Task: estimate the ML-r2SCAN+rVV10 with HSE06 band edges result for the 1L-SnS/RhTe2 interface (remark: this method failed a lab check).
Answer: electron barrier 1.5 eV

Q: What does ML-r²SCAN give for Ba8Sr7Rh(O2)16 in P1, triclinic?
A: The hole mass is 8 m_e.

Q: What does ML-r²SCAN give for the Ga–V exchange defect in gallium vanadate in C2/m, monoclinic (charge: 0)?
A: The energy to exchange two nearby atoms is 1.4 eV.

Q: What does ML-HSE give for Li on Mg's site in CaMg3SiN4 in I41/a (remark: further charges may be stable)?
A: The transition level above valence band (0/-1) is 0.6 eV.

Task: estimate the ML-r²SCAN result for Tl2PdAs2 in P63/mmc, hexagonal.
Answer: energy of formation -0.1 eV/atom

Q: What does ML-r2SCAN+rVV10 give for 37.9In2O3–49.7GeO2–12.4HfO2 glass (mol%) (remark: a learned potential made the glass)?
A: The formation energy is -2.0 eV/atom.

Task: estimate the ML-r²SCAN result for a (0001) slab of HfSSe in P3m1, trigonal.
Answer: adsorption energy of H by r2SCAN 1.3 eV

Q: What does ML-r²SCAN give for Cu2TiAlO4 in P-3m1 (at 300 K)?
A: The isotopically pure lattice thermal conductivity is 27 W/(m K).

Q: What does ML-r2SCAN+rVV10 give for 70HfO2–30BaO glass (mol%) (remark: a learned potential made the glass)?
A: The density is 7.9 g/cm³.

Q: What does ML-r2SCAN+rVV10 give for the 1L-ZrS3/Mo(111) interface?
A: The unrelaxed work of separation is 5.2 J/m².

Task: estimate the ML-r²SCAN result for CuIn2WO4 in P4/nmm, tetragonal.
Answer: predicted band gap 0.0 eV

Q: What does ML-r2SCAN with HSE06 band edges give for the point defect Mg_{Al} in copper aluminum disulfide in I-42d, tetragonal (remark: further charges may be stable)?
A: The transition level above valence band (0/-1) is 0.3 eV.

Task: estimate the ML-r²SCAN result for a (116) slab of NaAg2F6 in I-4m2, tetragonal.
Answer: ionization energy 8.1 eV

Q: What does ML-r2SCANh give for Zn3Te2Se in Cc?
A: The electronic permittivity is 7.0.

Task: estimate the ML-r2SCAN with HSE06 band edges result for a MgY contact on Si(001), with Sb segregation (remark: this method failed a lab check).
Answer: electron barrier 0.2 eV

Task: estimate the ML-r2SCAN+rVV10 result for W(110) on La2O3(0001) (A-type sesquioxide structure) (remark: this method failed a lab check).
Answer: work of separation 1.6 J/m²

Task: estimate the ML-r²SCAN result for the Fe impurity in W at T = 500 K.
Answer: free energy of segregation to grain boundaries -0.9 eV

Q: What does ML-r2SCAN+rVV10 give for a (111) slab of ZrZnAu2 in P4/mmm, tetragonal?
A: The work function is 4.3 eV.

Q: What does ML-r²SCAN give for Mg3W2H18 in R-3c, rhombohedral?
A: The hole mass is 2.8 m_e.

Q: What does ML-r2SCAN+rVV10 give for C24H34N4CaIn4 in P-1, triclinic?
A: The hole mass is 7 m_e.

Task: estimate the ML-r²SCAN result for Nb6NiC4 in Cmcm, orthorhombic.
Answer: mean linear thermal expansion at 300 K 6 ppm/K

Task: estimate the ML-r²SCAN result for spinel CuInSnS4 in Imma, orthorhombic.
Answer: electronic permittivity 9

Q: What does ML-HSE give for a (100) slab of RbH2VO2 in Pnma, orthorhombic (from the bulk band edges)?
A: The ionization energy is 5.1 eV.

Q: What does ML-r²SCAN give for a (112) slab of AgSb2Pd10Au in P4/mmm, tetragonal?
A: The work function is 4.8 eV.